A fitted model's guesses:

Al₃La₄O₁₀ (I4/mmm, #139) was studied in ML-r2SCAN, where its estimated band gap equals 0.0 eV.

amorphous Hf69B16Zr15 was studied in ML-r2SCAN (remark: a learned potential made the glass), where its formation energy equals 0.0 eV/atom.